monoclinic Ti$_3$Mn$_2$P$_2$O$_{12}$ in No. 12
functional: ML-r²SCAN+U
predicted least direct gap: 1.87 eV